Estimates for ideal, clean interfaces

| formula | theory | remark | work of interfacial separation [J m-2] |
|---|---|---|---|
| Pbam Y4C5(110) on P-3m1 AgScSe2(10-10) | surrogate r²SCAN+rVV10 | this method failed a lab check: work of separation | 1.45 |
| I4/mcm TlInSe2(100) on F-43m GaAs(111)A | surrogate r²SCAN+rVV10 | - | 0.47 |
| Pm-3m LaB6(111)/Cmcm Hf3AlN(001) | surrogate r²SCAN+rVV10 | - | 2.34 |
| I4/mcm Fe2B(001)/Pm-3n V3Sn(100) | surrogate r²SCAN+rVV10 | - | 5.13 |
| P6_3/mmc CuS(0001)/I4/mmm La2BiO2(101) | surrogate r²SCAN+rVV10 | - | 1.6 |
| Pm-3m Sc3InN(110)/I4/mcm Ta5Si3(110) | surrogate r²SCAN+rVV10 | - | 2.57 |
| P2_13 CoSi(100)/F-43m InP(100) | surrogate r²SCAN+rVV10 | this method failed a lab check: work of separation | 2.35 |
| I-4 ZnIn2Te4(100)/P-43m Cu3TaTe4(100) | surrogate r²SCAN+rVV10 | - | 0.62 |
| Cmcm TiSi2(001)/P-3m1 CaZn2P2(0001) | surrogate r²SCAN+rVV10 | this method failed a lab check: work of separation | 1.32 |
| P42/mnm MoO2(100) on Pbam Ru5Si3(010) | surrogate r²SCAN+rVV10 | - | 1.5 |
| P-3m1 SrMg2N2(0001)/P-3m1 MgI2(0001) | surrogate r²SCAN+rVV10 | - | 0.21 |
| Imma BaAg2(112)/Fm-3m Ir(100) | surrogate r²SCAN+rVV10 | - | 2.98 |
| R-3 MnTiO3(01-12)/Fm-3m Li2S(110) | surrogate r²SCAN+rVV10 | - | 0.85 |
| Pbcn V2C(110)/P-62m TaN(10-10) | surrogate r²SCAN+rVV10 | - | 4.83 |
| Cmce CoGe2(110)/P6_3/m Ba4Ta2O9(10-10) | surrogate r²SCAN+rVV10 | this method failed a lab check: work of separation | 0.9 |
| P4_2/mnm MnF2(100)/P4_2/mnm ZnF2(100) | surrogate r²SCAN+rVV10 | - | 1.5 |
| Fd-3m LuRh2(111) on P63/mmc Na3As(10-10) | surrogate r²SCAN+rVV10 | this method failed a lab check: work of separation | 1.7 |
| Fm-3m ThP(100)/P4_2/mnm MnO2(100) | surrogate r²SCAN+rVV10 | this method failed a lab check: work of separation | 2.73 |
| P4_2/mmc PtS(110)/P4_2/mnm SnO2(100) | surrogate r²SCAN+rVV10 | - | 1.17 |
| Pm-3m YAg(111)/P6_3/mmc Al5C3N(0001) | surrogate r²SCAN+rVV10 | this method failed a lab check: work of separation | 1.43 |
| Pnma AlO2H(100)/F-43m SiGe(110) | surrogate r²SCAN+rVV10 | - | 0.3 |
| P6/mmm YGa2(0001)/I4/mmm PbF4(001) | surrogate r²SCAN+rVV10 | this method failed a lab check: work of separation | 9.33 |
| P6/mmm AlB2(10-12)/Fm-3m Ag(111) | surrogate r²SCAN+rVV10 | - | 1.84 |
| P6_3/mmc WB2(0001)/Cmc2_1 Cs2S3(110) | surrogate r²SCAN+rVV10 | this method failed a lab check: work of separation | 1.46 |